To the reader: each result here is what a machine-learned model estimates the named functional would give, not a calculation or measurement. Some random noise has been added.

The table lists the estimated r²SCAN+rVV10 relaxed separation work for the W(110)/ZrC(001) (rock salt structure) interface with S impurities at 1.2e15 cm⁻² (remark: this method has passed no lab check, and failed one on pairs that react) as 1.4 J m⁻².
Density functional theory with estimated r²SCAN+rVV10 puts the relaxed work of separation (cost per unit area of detaching the film, with the impurity on the more favourable face) for the interface between Os(0001) and B-terminated ScB2(0001) (aluminium diboride structure) containing Al at a dose of 1.0e15 cm^-2 (remark: this method has passed no lab check, and failed one on pairs that react) at 4.47 J m⁻².
What does estimated DFT-r2SCAN give for the relaxed separation work (lower of the values for leaving the impurity on the film or on the substrate) of an overlayer of Sb(0001) on TiO2(110) (rutile structure) with 1.17 ML of O at the buried interface (remark: not checked against measurements)? about 1.05 J m⁻².
For Rh(001) in contact with LaPO4(010) (monazite structure) across an interface containing S at a coverage of 1/4 ML (remark: this method failed a lab check: a work of adhesion's change between two substrates), the estimated r²SCAN+rVV10 separation energy per unit area (after relaxation, impurity kept on the side that minimizes the energy) is 0.6 J m⁻².
As for an interface holding an amount of Cr equivalent to 0.42 ML between RuAl(110) and YAlO3(100) (orthorhombic perovskite structure) (remark: not checked against measurements), the separation energy per unit area (after relaxation, impurity kept on the side that minimizes the energy) with estimated DFT-r2SCAN comes out at about 1.3 J m⁻².
The entry for the Cu(111)/Sr-terminated SrZrO3(101) (orthorhombic perovskite structure) stack with B at a dose of 3.0e14 cm^-2 between the layers (remark: this method failed a lab check: a work of adhesion's change between two substrates) records the estimated r²SCAN+rVV10 work of separation (relaxed, with the impurity staying on whichever surface gives the lower energy) as about 1.9 J m⁻².
The estimated DFT-r2SCAN work of separation (relaxed, with the impurity staying on whichever surface gives the lower energy) for an interface holding Cl at a dose of 7.9e14 cm^-2 between Au(111) and Nb2O5(111) (B-type pentoxide structure) (remark: not checked against measurements) is about 0.03 J m⁻².
The work of separation (relaxed, with the impurity staying on whichever surface gives the lower energy) that estimated DFT-r2SCAN assigns to Ti-terminated Ti2SC(0001) (211 MAX structure) covered first with F at 0.44 monolayer coverage and then with Au(111) (remark: not checked against measurements) is 1.14 J m⁻².
For the Bi(0001)/YB6(111) (calcium hexaboride structure) boundary decorated with 8.7 atoms of Cl per square nanometre (remark: this method has passed no lab check, and failed one on pairs that react), the relaxed work of separation (cost per unit area of detaching the film, with the impurity on the more favourable face) at the estimated r²SCAN+rVV10 level of theory is 0.54 J m⁻².
With estimated r²SCAN+rVV10, the relaxed separation work (lower of the values for leaving the impurity on the film or on the substrate) for the NiAl(110)/YOF(0001) (rhombohedral oxyfluoride structure) stack with a sheet density of 2.0e14 C atoms per cm² between the layers (remark: this method failed a lab check: a work of adhesion's change between two substrates) is 0.5 J m⁻².
Estimated DFT-r2SCAN interfacial work of separation for the Bi(0001)/Ta2Si(101) (CuAl2 structure) junction incorporating 7.4 atoms/nm² of Cl (remark: not checked against measurements): 0.1 J m⁻².
With exchange and correlation described by estimated r²SCAN+rVV10, the work of separation (relaxed separated slabs minus the joined interface, per unit area, with the impurity on its preferred side) for Sr(001)/SnO(001) (litharge structure) with H at an areal density of 3.5 nm^-2 between film and substrate (remark: this method failed a lab check: a work of adhesion's change between two substrates) is 0.5 J m⁻².
At the estimated DFT-r2SCAN level, the relaxed interfacial work of separation for the In(101)/Hf-terminated SrHfO3(101) (orthorhombic perovskite structure) junction incorporating F at an areal density of 4.5 nm^-2 (remark: not checked against measurements) is about 1.19 J m⁻².
